Estimates for ideal, clean interfaces

ML-predicted r²SCAN+rVV10 predicts that R-3m PdCoO2(01-12) on P63/mmc Mo2GaC(10-12) has a work of separation of 2.29 J/m2.